Predictions of a model fitted to DFT for real and hypothetical materials (not first-principles results).

Compound; Symmetry; Functional; Incompressibility [GPa]
tetragonal YNp3Ca2Si2N4; I-4m2; ML-r²SCAN; 103